Approximate values from a learned model for possibly hypothetical materials

amorphous Si71La22Ca7 oxide; ML-r²SCAN+rVV10 (remark: a learned potential made the glass); mass density ρ_m 3.41 g/cm^3
Bi3Fe2 (space group I4/mmm, no. 139); ML-PBEsol; bulk resistivity at room temperature 54 μΩ·cm
Sn3Ga2Mg4 (310) surface (space group P-1, no. 2); ML-RPBE; RPBE adsorption energy of COOH -0.78 eV
Al0.1875Ga0.8125As/Si0.375Ge0.625 on GaAs(001); ML-HSE06 + SOC (remark: this method failed a lab check); band offset CBM(Si0.375Ge0.625) − CBM(Al0.1875Ga0.8125As) -0.21 eV
TiZn3CaN4 (space group I41/a, no. 88), Ga substituting for Zn; ML-r²SCAN with HSE06 band edges (remark: further charges may be stable); (0/−1) charge transition level above the VBM 2.82 eV
amorphous C71H18B11 at 2.943 g/cm³; ML-r²SCAN+rVV10 (remark: a learned potential made the glass); Young modulus 605 GPa
amorphous Sr2Y2O5 on GaSb; ML-r²SCAN with hybrid band edges (remark: a learned potential made the glass; this method failed a lab check); conduction band offset (Sr2Y2O5 minus GaSb) 1.77 eV
Pt2Sn3 (space group P63/mmc), neutral Sn vacancy, Sn-rich; ML-r2SCAN; energy of formation 1.25 eV
TiN(001) bonded to baryte-structured BaSO4(100); ML-r²SCAN+rVV10 (remark: this method failed a lab check); separation work 0.57 J m-2
Ca3Sb2O2S4 (space group R-3m); ML-HSE06; estimated bandgap 1.43 eV
LaAl0.5Sc0.5O3/Ba0.5Pb0.5Zr0.5Ge0.5O3 heterojunction grown on Ba0.5Pb0.5Zr0.5Ge0.5O3(001); an ML model of a dielectric-dependent hybrid + SOC (remark: this method failed a lab check); band offset CBM(Ba0.5Pb0.5Zr0.5Ge0.5O3) − CBM(LaAl0.5Sc0.5O3) -1.31 eV
NiAl2GeO6 (space group R3); ML-r2SCAN; G-modulus 135 GPa
Cu20YLa3P9C3 (space group P4/mmm, no. 123); ML-r2SCAN; intraband plasma frequency 3.09 eV
MgGeAs2(100) (I-42d) covered by TiSi(001) (Pnma); ML-r²SCAN+rVV10 (remark: this method failed a lab check); ideal work of separation (W_sep) 1.67 J m-2
ordered Mg0.25Hg0.25Cd0.5S (space group I-42m, no. 121), Eu substituting for Hg; ML-r²SCAN+rVV10 with HSE06 band edges (remark: further charges may be stable); (+1/0) charge transition level above the VBM 0.79 eV
PbPd2Nd (331) surface (space group Fm-3m, no. 225); ML-r2SCAN; specific surface energy 0.93 J m-2
C10H12N2O7 (space group P1, no. 1), C-on-N antisite, optimal growth conditions for forming the defect; ML-r²SCAN with HSE06 band edges (remark: further charges may be stable); energy of defect formation with the Fermi level at the gap centre 1.35 eV
CdCaRb2Br6 (10-2) surface (space group P21/c, no. 14), from the bulk band edges; ML-r²SCAN+rVV10; ionization energy 6.87 eV
VYO4 (space group I41/a, no. 88), Zr substituting for Y; ML-r²SCAN with HSE06 band edges (remark: further charges may be stable); (0/−1) charge transition level above the VBM 4.57 eV
TiS2/single-layer MoSSe (S side down) contact; ML-r²SCAN+rVV10; work of adhesion W_adh for rigid separation 0.29 J m-2
Al0.375Ga0.625As0.625P0.375/GaAs heterojunction grown on Ge(110); ML-HSE06 + SOC (remark: this method failed a lab check); band offset VBM(Al0.375Ga0.625As0.625P0.375) − VBM(GaAs) -0.34 eV
W3Se2S4 (space group Cm, no. 8); ML-r2SCAN; m_h* 0.80 m0
RhTiLiGe (space group F-43m, no. 216); ML-r2SCAN; G-modulus 81 GPa
V2Cd3O8 (space group I41/a, no. 88); ML-r²SCAN+U and HSE06; static relative permittivity 16.2
amorphous GaTeSe (atomic ratio Ga:Te:Se = 8:51:41); ML-r²SCAN+rVV10 (remark: a learned potential made the glass); formation energy -0.02 eV/atom
Ta4CN3 (010) surface (space group Fdd2, no. 43); an ML model of the study of adsorption in HSE06 (starting from r²SCAN's structures); adsorption energy E_ads of OH calculated with the HSE06 hybrid functional -1.80 eV
Sn3SO6 (space group C2/c, no. 15), neutral vacant O site, O-rich regime; ML-r²SCAN+rVV10; energy of formation 3.00 eV
P21/c La2Si2O7(001) on 6H SiC(10-10); ML-r²SCAN+rVV10 with HSE06 band edges; band offset VBM(La2Si2O7) − VBM(SiC) -2.25 eV
VCu3Se4 (space group P-43m, no. 215); ML-PBEsol; compression modulus 39.8 GPa
amorphous GeSbTeSe (atomic ratio Ge:Sb:Te:Se = 12:12:61:15); an ML model of a learned potential; ρ_mass 5.42 g/cm^3
Y2Lu3Si5 (space group P63/mmc, no. 194); ML-r2SCAN; ΔE_f -0.80 eV/atom
amorphous GeSiS (atomic ratio Ge:Si:S = 51:5:44); ML-r²SCAN+rVV10 (remark: a learned potential made the glass); formation energy -0.16 eV/atom